Values estimated by a neural network for known or invented materials (not first-principles results):

## LaYGa2O6 in I-4, interstitial H, in the growth that favours it most
ML-r2SCAN with HSE06 band edges results
remark: further charges may be stable
E_form (E_F at midgap): 0.9 eV

## MgZnSSe in R3m, Mg vacancy, in the growth that favours it most
ML-r2SCAN+rVV10 with HSE06 band edges results
remark: further charges may be stable
E_form (E_F at midgap): 1.5 eV

## Cu2HgSnS4 in I-42m, As on Hg's site, in the growth that favours it most
ML-r2SCAN with HSE06 band edges results
remark: further charges may be stable
E_form (E_F at midgap): 0.8 eV

## CdInAsS in R3m, Cl on S's site, in the growth that favours it most
ML-r2SCAN+rVV10 with HSE06 band edges results
remark: further charges may be stable
E_form (E_F at midgap): 0.1 eV

## orthorhombic Sn₃GeO₈ in Immm, H in an interstitial position (Hᵢ)
an ML model of the study of a defect (r2SCAN, against HSE06's band edges) results
remark: further charges may be stable
mid-gap defect formation energy in the most favourable chemical-potential limit: -0.5 eV

## SrS in Fm-3m, interstitial Sr, in the growth that favours it most
ML-r2SCAN+rVV10 with HSE06 band edges results
remark: further charges may be stable
E_form (E_F at midgap): 2.1 eV

## monoclinic barium manganese iron sulfide (BaMnFeS₄) in C2/m, Ba-on-Mn antisite (BaMn), in the growth limit that most favours this defect
ML-r2SCAN+rVV10 with HSE06 band edges results
remark: further charges may be stable
E_form (E_F at midgap): 2.7 eV

## Ba2TiO4 in P21/c, K on Ba's site, in the growth that favours it most
ML-r2SCAN with HSE06 band edges results
remark: further charges may be stable
E_form (E_F at midgap): -0.6 eV